| crystal | theory | remark | Φ_Bn [eV] |
|---|---|---|---|
| InP3/AlN(000-1) interface | ML-r²SCAN with HSE06 band edges | this method failed a lab check | 2.1 |
| TiP/Si(001) interface, with Ge segregation | ML-r²SCAN with HSE06 band edges | this method failed a lab check | 0.4 |
| MoNi4/AlN(0001) interface | ML-r²SCAN with HSE06 band edges | this method failed a lab check | 2.8 |
| La4Rh3 on β-Ga2O3(010) | ML-r²SCAN with HSE06 band edges | this method failed a lab check | 0.1 |
| Hf3Rh5/4H-SiC(0001) interface | ML-r²SCAN with HSE06 band edges | this method failed a lab check | 1.4 |
| YCu2/In2AsP(110) interface | ML-r²SCAN with HSE06 band edges | this method failed a lab check | -0.2 |
| La3In/6H-SiC(0001) interface | ML-r²SCAN with HSE06 band edges | this method failed a lab check | 0.9 |
| TaB2/F-terminated diamond(111) interface | ML-r²SCAN with HSE06 band edges | this method failed a lab check | 0.7 |
| IrSi/CdSe(10-10) interface | ML-r²SCAN with HSE06 band edges | this method failed a lab check | 0.0 |
| LaPt5/N-terminated diamond(111) interface | ML-r²SCAN with HSE06 band edges | this method failed a lab check | 1.2 |
| Cu2Sb/SiGe(110) interface | ML-r²SCAN with HSE06 band edges | this method failed a lab check | 0.7 |
| TiNi on β-Ga2O3(100) | ML-r²SCAN with HSE06 band edges | this method failed a lab check | 0.1 |
| Y3Ge5/AlN(10-10) interface | ML-r²SCAN with HSE06 band edges | this method failed a lab check | 2.4 |
| Sc3CoC4 on Si(111) | ML-r²SCAN with HSE06 band edges | this method failed a lab check | 0.4 |
| V3Pd on CdSe(0001) | ML-r²SCAN with HSE06 band edges | this method failed a lab check | -0.4 |
| Er/GaN(0001) interface | ML-r²SCAN with HSE06 band edges | this method failed a lab check; 4f levels left out | 1.2 |